Values estimated by a neural network for possibly hypothetical materials.

PtSn/AlGaN₂(0001̄) Schottky contact / ML-r²SCAN with HSE06 band edges (remark: this method failed a lab check) / electron barrier 2.59 eV
YGa₆/Si(111) Schottky contact, with Sb segregated at the interface / ML-r²SCAN with HSE06 band edges (remark: this method failed a lab check) / electron barrier 0.26 eV
MgLa/BeTe(001) Schottky contact / ML-r²SCAN with HSE06 band edges (remark: this method failed a lab check) / electron barrier 1.03 eV
Zr₂Ni/AlN(101̄0) Schottky contact / ML-r²SCAN with HSE06 band edges (remark: this method failed a lab check) / electron barrier 2.56 eV
La3Sn7 on GaN(0001) / ML-r²SCAN with HSE06 band edges (remark: this method failed a lab check) / electron barrier 0.90 eV
Mo₂B/3C-SiC(110) Schottky contact / ML-r²SCAN with HSE06 band edges (remark: this method failed a lab check) / electron barrier 0.52 eV
Ni3B on CdSe(0001) / ML-r²SCAN with HSE06 band edges (remark: this method failed a lab check) / electron barrier -0.19 eV
LaZn/AlN(101̄0) Schottky contact / ML-r²SCAN with HSE06 band edges (remark: this method failed a lab check) / electron barrier 2.66 eV